Surrogate-model predictions for real and hypothetical materials:

compound	symmetry	theory	bulk modulus [GPa]
Ba2Nb3MoO12	Cc	ML-r2SCAN+U	109
samarium zirconium platinum oxide Sm4Zr3Pt3O18	Pnma, #62	ML-r2SCAN+rVV10	198
RbHf5Tl4ClO3F32	Aem2, #39	ML-r2SCAN+rVV10	36.0
iron molybdenum aluminum phosphide FeMoAl3P	C2, #5	ML-r²SCAN	152
thallium lanthanum selenide TlLaSe2	I4/mcm, #140	ML-r2SCAN+rVV10	44.9
strontium magnesium lead oxide SrMgPb2O6	Pna2_1, #33	ML-r²SCAN	117
VRhIrZn	Pmm2	ML-r²SCAN	239
sodium copper gallium oxide Na3Cu2GaO6	C2/m, #12	ML-r²SCAN	114
Mn2Fe2Si3Ni2Ag3	P4/mmm, #123	ML-r²SCAN	131
Na6LaMoS6	P2	ML-r²SCAN	35.2
Ti-Mo-Al compound Ti9Mo3Al4	Pmm2, #25	ML-r²SCAN	140
scandium zirconium arsenide ScZrAs2	P6_3mc, #186	ML-r²SCAN	107
mercury zinc sulfide HgZn4S5	I-4, #82	ML-r²SCAN	74
strontium manganese scandium oxide SrMnSc2O6	R-3, #148	ML-r2SCAN+U	120
zinc gold oxide ZnAu2O4	I4_1/amd, #141	ML-r2SCAN+U	79
Ti6WCo	Amm2	ML-r²SCAN	132
Y-Hf-Zr-Pd compound YHf2Zr9Pd12	P4/mcc, #124	ML-r²SCAN	140
magnesium iron copper oxide Mg3Fe5Cu2O14	R-3, #148	ML-r2SCAN+U	178
lithium palladium zinc oxide Li10Pd7Zn3O20	C2/m, #12	ML-r2SCAN+U	118
niobium arsenide Nb3As4	Immm, #71	ML-r2SCAN+rVV10	146
lanthanum indium telluride La2In2Te	R-3m, #166	ML-r2SCAN+rVV10	54
rhodium mercury sulfide Rh3Hg2S2	R-3m, #166	ML-r²SCAN	105
TiTa6Cr5	Amm2	ML-r²SCAN	191
yttrium vanadium tungsten nitride Y7VW4N16	Pmn2_1, #31	ML-r²SCAN	144
BaAcGaTiO6	F-43m, #216	ML-r²SCAN	184
strontium gold arsenide Sr2Au3As	Imm2, #44	ML-r2SCAN+rVV10	64
Mg4Mn4Cd2Hg2Te3Se9	P-4, #81	ML-r2SCAN+rVV10	49.1
Hf7Zn6	Pmm2	ML-r²SCAN	119
Al-Cr-Ag-W compound Al2Cr9AgW	P-1, #2	ML-r²SCAN	110
Cs2SrSc5C2Br13	Cmmm, #65	ML-r2SCAN+rVV10	25.4
Be3Si4Ni9As2	C2/c	ML-r²SCAN	169
palladium titanium germanide Pd9Ti6Ge10	R3m, #160	ML-r²SCAN	140